Neural-network predictions for real and hypothetical materials (not simulated directly).

When Ta4Mg5O15 (space group P2/c) is calculated with ML-DFT-r2SCAN, the ε_∞ is 3.93. We ran ML-HSE06 + SOC on the InAs/In0.125Al0.875As0.375Sb0.625 heterojunction, coherently strained to (001)-oriented AlAs0.375Sb0.625 (remark: this method failed a lab check) and found that its conduction band offset (second layer relative to the first layer) is 1.23 eV. We ran ML-r2SCAN+rVV10 on Ca4As2O(001) [I4/mmm] with a TaVO5(100) [Pnma] overlayer (remark: this method failed a lab check) and found that its work per unit area to separate the interface into two free surfaces is 0.79 J m⁻². We ran ML-DFT-r2SCAN on KNaPtF6 (space group P312) and found that its electron effective mass m* is 16.7 m_e. We ran ML-DFT-HSE06 on Ti2Zr3Ca5O15 (space group Cm) and found that its ε_∞ is 4.07. We ran ML-HSE06 + SOC on In0.3125Al0.6875P/GaAs0.875Sb0.125 on Al0.25Ga0.75P(001) (remark: this method failed a lab check) and found that its valence band offset (first layer relative to the second layer) is -1.19 eV. We ran ML-r2SCAN+D4 on Y4Ni5Ge2Te2S3 (space group I4/mmm) and found that its ΔE_f is -1.19 eV atom⁻¹. We ran ML-HSEsol on Sn2Ti2Zn3CaO12 (space group P1) and found that its predicted bandgap is 4.39 eV. We ran ML-HSE06+D3 on Co2Fe3Li5Se10 (space group Cm) and found that its ΔE_f is -0.73 eV atom⁻¹. We ran ML-DD-RSH-CAM on the point defect V_Te in Cd4Ca8Te9Se3 (space group Cmmm) (remark: further charges may be stable) and found that its transition level ε(0/-1) measured from the VBM is 2.39 eV. We ran ML-DFT-r2SCAN on AlAcSrO4 (space group I4mm) (remark: without LO-TO splitting) and found that its top zone-centre optical mode is 615 cm-1. When InBi3Te6 (space group P2_12_12) is calculated with ML-r2SCAN+rVV10 (remark: without LO-TO splitting), the top zone-centre optical mode is 171 cm-1. We ran ML-r2SCAN with HSE06's shift on glassy Nb0.57Lu0.43Ox (remark: a learned potential made the glass; this method failed a lab check) and found that its predicted Tauc bandgap E_g is 4.37 eV. We ran ML-r2SCAN+rVV10 on glassy In–W–Te–Se (8 at.% In, 3 at.% W, 21 at.% Te and 68 at.% Se) (remark: a learned potential made the glass) and found that its ρ is 4.97 g/cm³. We ran ML-r2SCAN with HSE06's shift on amorphous Hf50Si27Cu23 oxide (remark: a learned potential made the glass; this method failed a lab check) and found that its predicted Tauc bandgap E_g is 4.62 eV. When glassy Sn0.47Al0.34Zn0.19Ox is calculated with ML-r2SCAN+rVV10 (remark: a learned potential made the glass), the ρ is 5.49 g/cm³. We ran ML-DFT-r2SCAN on Zn2Pu9SrSi8 (space group I4/mmm) and found that its average linear thermal expansivity at T = 300 K is 12.4 10⁻⁶/K. When Ti3Nd2O9 (space group P3m1) is calculated with ML-r2SCANh, the ΔE_f is -3.54 eV atom⁻¹. We ran ML-DFT-r2SCAN on LiGdSe2O8 (space group P2_12_12) and found that its effective mass (holes) is 8.6 m_e. We ran ML-DFT-r2SCAN on Ru2NbTi (space group R-3m) and found that its bulk modulus is 238 GPa. When Sr8La4Ga2P7 (space group P-3m1) is calculated with ML-DFT-r2SCAN, the intraband plasma frequency is 1.37 eV. We ran ML-DFT-HSE06 on CoCa6S4 (space group Cmcm) and found that its predicted bandgap is 0.28 eV. We ran ML-DFT-HSE06 on the CaB2S4 (0 1 0) surface (space group Cc) (from the bulk band edges) and found that its ionisation energy is 6.62 eV. When ML GeS/VN(100) is calculated with ML-r2SCAN+rVV10 with HSE06 band edges (remark: this method failed a lab check), the barrier height Φ_Bn is 0.52 eV. We ran ML-DFT-r2SCAN on iodine in copper at 450 K and found that its free energy change per solute atom on segregation from the bulk to grain boundaries is -1.31 eV. We ran ML-DFT-r2SCAN on the ScHgIO6 (10-10) surface (space group P312) and found that its ionisation energy is 7.33 eV. When Sr2BiIrO6 (space group F-43m) is calculated with ML-DFT-HSE06, the predicted bandgap is 0.72 eV. When NaNO3(10-11) [R-3c] with a La2O3(0001) [P-3m1] overlayer is calculated with ML-r2SCAN+rVV10 (remark: this method failed a lab check), the work per unit area to separate the interface into two free surfaces is 0.52 J m⁻². When Ru and Si on each other's sites in Ru2Si3 (space group Pbcn) (charge: 0) is calculated with ML-DFT-r2SCAN, the defect formation energy E_form of a closely spaced antisite pair is 3.92 eV. When InF3 (space group P6_3/mmc) is calculated with ML-r2SCAN+U, the rigidity modulus is 24.7 GPa. When Sr2Ag2TeS2 (space group C2/m) is calculated with ML-r2SCAN+rVV10 (remark: without LO-TO splitting), the top zone-centre optical mode is 264 cm-1. When the ZnS (1 1 0) surface (space group F-43m) (from the bulk band edges) is calculated with ML-DFT-HSE06, the ionisation energy is 6.75 eV.